These calculated values have been blurred a little, so none is exact.

With approximate DFT (r2SCAN), the segregation energy per defect for a Σ3(111) grain boundary in W with its roomy atom taken out and its tight atom taken out is about -3.4 eV.
When the CuSbS2(100)/Ag2BaSnSe4(001) interface is treated with approximate r2SCAN+rVV10 with HSE06 band edges, the valence offset (film less substrate) is about -0.14 eV.
Going by approximate hybrid DFT (HSE06), the transition level below conduction band (-1/-2) for a Ge–Sc defect pair (Ge_Al–Sc_Al) in AlN (remark: some electrons of Ge_Al–Sc_Al(-2) may be the host's own) should be 0.41 eV.
The approximate hybrid DFT (HSE06) prediction for the top of the highest hop in which the guest moves of the N–vacancy pair moving on the O sublattice in La2O3 (No. 164, hexagonal, q = +1) is 0.21 eV.
In the approximate DFT (r2SCAN) description of As- or P-site Bi at the In0.5Al0.5As-on-InP(001) interface (1.43×10¹⁴ per cm²), the segregation energy (from the interior of In0.5Al0.5As) is 0.01 eV.
Modelling Ni3Si on top of AlN(000-1) (remark: this method failed its lab check) with approximate r2SCAN with HSE06 band edges, one finds that the hole barrier is 4.0 eV.
The value we adopt for the approximate HSE06 with spin–orbit coupling electron barrier from the first layer into the second of Ge/ZnS0.375Se0.3125Te0.3125 on GaAs(110) (remark: this method failed a lab check: barrier for electrons) is 0.09 eV.
The approximate r2SCAN with HSE06 band edges functional places the hole barrier for Ti on GaP(110) (remark: this method failed a lab check: a barrier's change between two contacts on one III–V crystal; this method failed a lab check: a barrier's change between two nitrides or other such compounds on Si or Ge) at about 1.2 eV.
Approximate DFT (r2SCAN) | the Ta–vacancy pair moving on the Au sublattice in Au | solute-vacancy binding energy (positive if they attract) | 0.14 eV
Approximate hybrid DFT (HSE06) | a C–C defect pair (C_N–C_N) in sinoite (Si2N2O) | transition level below conduction band (+2/0) | 5.72 eV
As for the 2D heterostructure LaOI/HfNCl (remark: this method failed a lab check: barrier for holes), the hole barrier from the lower sheet into the upper with approximate r2SCAN+rVV10 with HSE06 band edges comes out at -0.56 eV.
